amorphous Zr0.8P0.2O1.8N0.2/monolayer MoS2 by ML-r2SCAN with hybrid band edges (remark: a learned potential made the glass; this method failed a lab check) -> conduction-edge offset (Zr0.8P0.2O1.8N0.2 relative to MoS2) 1.83 eV
amorphous La0.6Tm0.4O1.5/4H-SiC by ML-r2SCAN with hybrid band edges (remark: a learned potential made the glass; this method failed a lab check; 4f levels left out) -> conduction-edge offset (La0.6Tm0.4O1.5 relative to 4H-SiC) 0.05 eV
amorphous Hf0.5Zr0.5O1.45N0.36 on GaSb by ML-r2SCAN with hybrid band edges (remark: a learned potential made the glass; this method failed a lab check) -> conduction-edge offset (Hf0.5Zr0.5O1.45N0.36 relative to GaSb) 1.55 eV
amorphous Zr0.9Si0.1O1.71N0.19/4H-SiC by ML-r2SCAN with hybrid band edges (remark: a learned potential made the glass; this method failed a lab check) -> conduction-edge offset (Zr0.9Si0.1O1.71N0.19 relative to 4H-SiC) 0.26 eV
amorphous In0.7Ti0.3O1.65/InP by ML-r2SCAN with hybrid band edges (remark: a learned potential made the glass; this method failed a lab check) -> conduction-edge offset (In0.7Ti0.3O1.65 relative to InP) 0.23 eV
amorphous Lu0.9Hf0.1O1.55/GaN by ML-r2SCAN with hybrid band edges (remark: a learned potential made the glass; this method failed a lab check) -> conduction-edge offset (Lu0.9Hf0.1O1.55 relative to GaN) 1.38 eV
amorphous Zr0.9P0.1O2.05 on GaN by ML-r2SCAN with hybrid band edges (remark: a learned potential made the glass; this method failed a lab check) -> conduction-edge offset (Zr0.9P0.1O2.05 relative to GaN) 1.60 eV
amorphous Al0.6Ta0.4O1.9/GaP by ML-r2SCAN with hybrid band edges (remark: a learned potential made the glass; this method failed a lab check) -> conduction-edge offset (Al0.6Ta0.4O1.9 relative to GaP) 1.30 eV
amorphous Nb0.6Hf0.4O1.67N0.42/4H-SiC by ML-r2SCAN with hybrid band edges (remark: a learned potential made the glass; this method failed a lab check) -> conduction-edge offset (Nb0.6Hf0.4O1.67N0.42 relative to 4H-SiC) -0.58 eV
amorphous Al2Sr2O5 on monolayer MoTe2 by ML-r2SCAN with hybrid band edges (remark: a learned potential made the glass; this method failed a lab check) -> conduction-edge offset (Al2Sr2O5 relative to MoTe2) 2.79 eV
amorphous Ca0.6Ti0.4O1.4/monolayer MoS2 by ML-r2SCAN with hybrid band edges (remark: a learned potential made the glass; this method failed a lab check) -> conduction-edge offset (Ca0.6Ti0.4O1.4 relative to MoS2) 3.02 eV
amorphous Si0.6Lu0.4O1.8/4H-SiC by ML-r2SCAN with hybrid band edges (remark: a learned potential made the glass; this method failed a lab check) -> conduction-edge offset (Si0.6Lu0.4O1.8 relative to 4H-SiC) 1.79 eV